Compound & Space group & System & Functional & Median group speed of heat-conducting phonon modes [km s⁻¹] \\
\hline
cesium bismuth scandium sulfide Cs₃Bi₂ScS₆ & C2/m & T/K = 300 & ML-r²SCAN & 1.77 \\
radium calcium titanium oxide RaCaTiO₄ & P4̄2m & T/K = 300 & ML-r²SCAN & 2.42 \\
AgBiSeS & Cc & at 300 K & ML-r²SCAN & 1.24 \\
gallium gold sulfide GaAuS₃ & Cmc2₁ & T/K = 300 & ML-r2SCAN+rVV10 & 2.02 \\
CuAl2AsSe2 & I-4m2 & at 300 K & ML-r²SCAN & 2.45 \\
Sm₄Mg₂Ti₂Cu₃WO₁₈ & Imm2 & T/K = 300 & ML-r2SCAN+U & 2.88 \\
MgV₃Os₂Se₃O₈ & P2₁/c & T/K = 300 & ML-r2SCAN+U & 2.73 \\
lithium calcium manganese fluoride LiCaMnF₆ & C2/c & T/K = 300 & ML-r2SCAN+U & 2.76 \\
lithium molybdenum oxide LiMoO₃ & R3 & T/K = 300 & ML-r2SCAN+U+rVV10 & 3.77 \\
sodium cadmium aluminum fluoride NaCd₂AlF₈ & P1 & T/K = 300 & ML-r²SCAN & 2.33 \\
Ba₄ZnFeTe₄Au₂O₁₄ & P2₁/c & T/K = 300 & ML-r2SCAN+U & 1.73 \\
VCrPdPbO₈ & P6₃mc & T/K = 300 & ML-r2SCAN+U & 2.64 \\